Wherever a method is named below, the value is a machine-learned estimate of what it would give, not a calculation or measurement. Some random noise has been added.

For reference, the ML-predicted HSE06 complex binding energy (sum of the two neutral formation energies minus that of the neutral pair) for substitutional Br on the Si site next to Na at an interstitial site in silicon is 1.59 eV.
[ML-predicted HSE06] The defect-defect binding energy for the first-neighbour pair formed by vanadium substituting for Ge and a substitutional vanadium atom in Ge (Fd-3m) (remark: all defects neutral) is about 1.4 eV.
For the nearest-neighbour pair of an interstitial Cr atom and a single N interstitial in tetragonal SrTiO3, we find the ML-predicted HSE06 binding energy (cost of moving the two defects far apart, all species neutral) to be 4.60 eV.
In this work, the relaxed adhesion energy (work per area to split the interface, minimized over which surface keeps the impurity) for the Ru(0001)/MoO2(-101) (tugarinovite structure) interface with H at an areal density of 12.3 nm^-2 (remark: not checked against measurements) at the ML-predicted r2SCAN level is 0.2 J/m².
The entry for Cu at an interstitial site at the boundary between Si(001) and a film of amorphous Si0.7Ge0.3O2 (remark: an idealized interface; a learned potential made the glass) records the ML-predicted r2SCAN dopant segregation energy (positive if the dopant prefers the semiconductor interior to every interface site) as about -0.87 eV.
For reference, the ML-predicted r2SCAN segregation energy per atom (most stable interface position minus a position inside the semiconductor) for a single Sc interstitial at the plane of contact between amorphous Al0.6Ti0.4O1.7 and Si(001) (remark: an idealized interface; a learned potential made the glass) is -2.78 eV.
For As on a host lattice site placed at the amorphous ZrO1.71N0.19-on-SiGe3(001) interface (remark: an idealized interface; a learned potential made the glass), the segregation energy (minimum dopant energy over interface sites minus its energy within the semiconductor) at the ML-predicted r2SCAN level of theory is -0.5 eV.
The ML-predicted HSE06 data give the neutral complex binding energy for a pair of adjacent defects in SiGe comprising F occupying one Ge site and the Br_Ge substitutional defect as about 2.6 eV.
In this work, the binding energy (energy released when two neutral defects form a neutral pair) for Ru at an interstitial site immediately neighbouring the Mn_i defect in rhombohedral LaAlO3 at the ML-predicted HSE06 level is about 1.4 eV.
The neutral-pair binding energy (positive when the pair is more stable than its separate neutral parts) for a complex of a substitutional Se atom and an interstitial Au atom at nearest-neighbour separation in silicon, according to ML-predicted HSE06, is about 0.65 eV.
If ML-predicted HSE06 is used for Na at an interstitial site next to a single Be atom replacing Ge in SiGe, ordered as zinc blende (the real alloy is random), the resulting neutral complex binding energy is 1.6 eV.
If you need the interface segregation energy (referenced to the dopant inside the semiconductor, negative if the best interface site attracts it) for a single Zr interstitial sitting between the Rh film and the Si(001) surface (remark: an idealized interface), ML-predicted r2SCAN gives about -3.6 eV.
The short answer is that the ML-predicted HSE06 pairing energy (isolated neutral defects minus neutral pair, positive if bound) for Hf substituting for Si directly beside one Sn atom in place of a host Si atom in SiGe is about 0.5 eV.
Applied to the Sn/Si(001) interface with the O interstitial (remark: an idealized interface), ML-predicted r2SCAN gives the segregation energy (final minus initial energy as the dopant leaves the semiconductor interior for the best interface site) as -0.3 eV.
Result for interstitial W where amorphous Zr0.7La0.3O1.85 meets Si(001) (remark: an idealized interface; a learned potential made the glass), ML-predicted r2SCAN level, segregation energy (energy change on moving the dopant from inside the semiconductor to its most stable interface site): about -0.1 eV.
Here the dopant segregation energy for an extra W atom between lattice sites located at the Si(001)/amorphous AlO1.29N0.14 boundary (remark: an idealized interface; a learned potential made the glass) is given by ML-predicted r2SCAN as -0.1 eV.
